Machine-learning estimates (not first-principles results)

[ML-r²SCAN+rVV10 with HSE06 band edges] monoclinic LuNbO4(010)/defect chalcopyrite ZnIn2Se4(100) heterostructure: VBM of LuNbO4 relative to ZnIn2Se4 = -1.9 eV